At the ML-r2SCAN+rVV10 level, trigonal SrMg2Sb2(0001)/hexagonal SrAgP(0001) (remark: this method failed a lab check) shows a work of interfacial separation of 1.06 J/m2.
According to ML-HSE06 + spin-orbit coupling, GaAs1−xSbx (x = 0.8125)/AlxGa1−xP (x = 0.5), strained to GaSb (001) (remark: this method failed a lab check) has a VBO (GaAs0.1875Sb0.8125 − Al0.5Ga0.5P) of 0.65 eV.
According to ML-r2SCAN, Sr2AuN in R3m has a compression modulus of 45.7 GPa.
At the ML-r2SCAN level, AgScZrTe4 in Imma shows a G of 17.6 GPa.